Surrogate-model predictions

When a P-for-O substitution complexed with a Ti-for-Ga substitution in monoclinic gallium oxide is calculated with ML-hybrid DFT (HSE06), the binding energy (positive if they attract) (P_O(+1) + Ti_Ga(+1) → P_O–Ti_Ga(+2)) is -0.36 eV.
We ran estimated hybrid DFT (HSE06) on a Sn-for-Hf substitution complexed with a Sr-for-Hf substitution in HfSiO₄ (hafnium silicate) [I4₁/amd] and found that its binding energy (positive if they attract) (Fermi level at the conduction band's bottom) is -1.09 eV.
We ran estimated hybrid DFT (HSE06) on a Li-for-Al substitution complexed with a P-for-O substitution in sapphire (alumina) and found that its binding energy (positive if they attract) (Li_Al(+1) + P_O(+3) → Li_Al–P_O(+4)) is 5.81 eV.
We ran surrogate hybrid DFT (HSE06) on a K-for-Sn substitution complexed with a Mg-for-Sn substitution in romarchite (tin monoxide) (remark: shallow levels aren't counted) and found that its transition level above valence band (0/-1) is 0.15 eV.
We ran ML-estimated hybrid DFT (HSE06) on Mo on Al's site next to Sr on La's site in rhombohedral LaAlO3 [R-3c] (remark: shallow levels aren't counted) and found that its transition level above valence band (-1/-2) is 5.15 eV.
When a F-for-S substitution complexed with a Sc-for-Mo substitution in molybdenite (molybdenum disulfide) [P6₃/mmc] is calculated with ML-predicted hybrid DFT (HSE06) (remark: shallow levels aren't counted), the transition level above valence band (0/-1) is 0.33 eV.
When a S-for-N substitution complexed with an interstitial Cr atom in wurtzite aluminum nitride is calculated with surrogate hybrid DFT (HSE06) (remark: shallow levels aren't counted), the transition level above valence band (0/-1) is 5.42 eV.
When a substitutional vanadium dopant complexed with a C interstitial in cubic diamond (carbon) is calculated with surrogate hybrid DFT (HSE06) (remark: shallow levels aren't counted), the transition level above valence band (+2/+1) is 0.56 eV.
We ran ML-estimated hybrid DFT (HSE06) on antisite O on the Hf sublattice complexed with an interstitial H atom in HfZrO₄ (HZO) [Pc] (long-range-ordered alloy) and found that its binding energy (positive if they attract) (O_Hf(-2) + H_i(+1) → O_Hf–H_i(-1)) is 1.58 eV.
We ran ML-estimated DFT (r2SCAN) on vacancy-mediated Cu diffusion on the C sublattice in SiC (silicon carbide) [P6₃mc] (4H, singly positive) and found that its migration barrier is 3.78 eV.
When a N-for-O substitution complexed with a Na-for-Zn substitution in InGaZnO₄ (IGZO) [P2/m] (long-range-ordered alloy) is calculated with ML-predicted hybrid DFT (HSE06), the binding energy (positive if they attract) (Fermi level at mid-gap) is 0.09 eV.
When Te migration by the interstitial mechanism in TiO2 [P42/mnm] (rutile, charge +4) is calculated with ML-predicted hybrid DFT (HSE06), the migration barrier is 1.72 eV.
We ran surrogate hybrid DFT (HSE06) on a B-for-Hf substitution complexed with an interstitial Co atom in HfO₂ (hafnium oxide) [Pca2₁] (remark: shallow levels aren't counted) and found that its transition level below conduction band (-3/-4) is 0.38 eV.
We ran ML-estimated hybrid DFT (HSE06) on an In-for-Ga substitution complexed with an Y-for-Ga substitution in zincblende gallium phosphide and found that its binding energy (positive if they attract) (between neutral defects) is -0.02 eV.
When a C-for-O substitution complexed with an interstitial Fe atom in monoclinic zirconia is calculated with ML-estimated hybrid DFT (HSE06) (remark: shallow levels aren't counted), the transition level above valence band (+2/0) is 2.69 eV.
When a vacancy of B next to interstitial Na in h-BN [P63/mmc] is calculated with ML-estimated hybrid DFT (HSE06) (remark: shallow levels aren't counted), the transition level below conduction band (+1/0) is 5.54 eV.
When Mo on Ge's site next to N on O's site in α-quartz GeO2 [P3121] is calculated with surrogate hybrid DFT (HSE06) (remark: shallow levels aren't counted), the transition level below conduction band (+2/+1) is 4.61 eV.
When a Be-for-Mg substitution complexed with an interstitial Li atom in MgO (magnesium oxide) [Fm3̄m] is calculated with surrogate hybrid DFT (HSE06), the binding energy (positive if they attract) (between neutral defects) is 1.43 eV.
We ran ML-hybrid DFT (HSE06) on Be on Cu's site next to Fe on Cu's site in Cu2O [Pn-3m] and found that its binding energy (positive if they attract) (between neutral defects) is 0.36 eV.
We ran ML-estimated hybrid DFT (HSE06) on a Ga-for-O substitution complexed with a Mo-for-Zn substitution in zincite (zinc oxide) and found that its binding energy (positive if they attract) (Fermi level at the valence band's top) is -2.38 eV.
When vacancy-mediated Ga diffusion on the F sublattice in CaF₂ (calcium fluoride) [Fm3̄m] (fluorite-type, singly negative) is calculated with estimated DFT (r2SCAN), the migration barrier is 2.45 eV.
We ran surrogate hybrid DFT (HSE06) on C on O's site next to Cu on Si's site in alpha-quartz SiO2 [P3221] and found that its binding energy (positive if they attract) (between neutral defects) is 5.99 eV.
When the Si vacancy complexed with an interstitial Ni atom in sinoite (disilicon dinitride oxide) is calculated with ML-estimated hybrid DFT (HSE06), the binding energy (positive if they attract) (between neutral defects) is 4.08 eV.
When an interstitial Fe atom complexed with an interstitial Fe atom in diamond cubic silicon is calculated with estimated hybrid DFT (HSE06), the binding energy (positive if they attract) (Fe_i(0) + Fe_i(0) → Fe_i–Fe_i(0)) is 0.35 eV.
We ran surrogate hybrid DFT (HSE06) on a Nb-for-Sc substitution complexed with the Sc vacancy in cubic scandium oxide and found that its binding energy (positive if they attract) (Nb_Sc(+1) + v_Sc(-3) → Nb_Sc–v_Sc(-2)) is 1.14 eV.
When interstitial Mo diffusion in BAs (boron arsenide) [F4̄3m] (zinc-blende, net charge 0) is calculated with estimated hybrid DFT (HSE06), the migration barrier is 2.64 eV.
When interstitial Nb diffusion in GaAs (gallium arsenide) [F4̄3m] (zinc-blende, net charge 0) is calculated with estimated DFT (r2SCAN), the migration barrier is 1.53 eV.
We ran ML-estimated hybrid DFT (HSE06) on La on Zr's site next to Mn on Si's site in ZrSiO4 [I41/amd] and found that its binding energy (positive if they attract) (La_Zr(-1) + Mn_Si(-2) → La_Zr–Mn_Si(-3)) is -0.55 eV.
When interstitial Mn diffusion in CdTe (cadmium telluride) [F4̄3m] (zinc-blende, triply positive) is calculated with estimated hybrid DFT (HSE06), the migration barrier is 0.83 eV.
We ran ML-estimated hybrid DFT (HSE06) on a Fe-for-Ga substitution complexed with a Ti-for-Ga substitution in wurtzite gallium nitride and found that its binding energy (positive if they attract) (between neutral defects) is 0.82 eV.
We ran ML-estimated DFT (r2SCAN) on vacancy-mediated F diffusion on the Si sublattice in NiSi₂ (nickel disilicide) [Fm3̄m] (fluorite-type) and found that its migration barrier is 1.59 eV.
When a substitutional Bi dopant complexed with a substitutional Li dopant in α-germanium is calculated with estimated hybrid DFT (HSE06) (remark: shallow levels aren't counted), the transition level above valence band (0/-2) is 0.31 eV.